Mg6Cu16Si7 (Fm-3m) was studied in ML-r2SCAN, where its lattice vibrational free energy at 298 K equals -7 meV per atom.
Within ML-r2SCAN, Ga2SiCO4F4 (P-1) is found to have a lattice vibrational free energy at 298 K of 60 meV per atom.
YMo6Se8 (R-3) was studied in ML-r2SCAN, where its lattice vibrational free energy at 298 K equals -19 meV per atom.
Within ML-r2SCAN, Sr7Ga(AlO3)6 (R-3) is found to have a lattice vibrational free energy at 298 K of 37 meV per atom.
Within ML-r2SCAN+U, Ca5Ni3O8 (R-3m) is found to have a lattice vibrational free energy at 298 K of 31 meV per atom.
Within ML-r2SCAN+rVV10, Ba3Al2P4 (C2/c) is found to have a lattice vibrational free energy at 298 K of -17 meV per atom.
Within ML-r2SCAN+U, Mg8Cd4Zn4OS15 (Cm) is found to have a lattice vibrational free energy at 298 K of -2 meV per atom.
Within ML-r2SCAN+rVV10, C5H9N5S (P2_1/c) is found to have a lattice vibrational free energy at 298 K of 191 meV per atom.
Sr6O5S (C2/m) was studied in ML-r2SCAN+rVV10, where its lattice vibrational free energy at 298 K equals -2 meV per atom.
Sr6Se5S (P2_1/c) was studied in ML-r2SCAN+rVV10, where its lattice vibrational free energy at 298 K equals -41 meV per atom.
Within ML-r2SCAN+rVV10, Si3GeTe12Ru4 (I4_1/a) is found to have a lattice vibrational free energy at 298 K of -26 meV per atom.
Fe6Si2As (P-62m) was studied in ML-r2SCAN, where its lattice vibrational free energy at 298 K equals 4 meV per atom.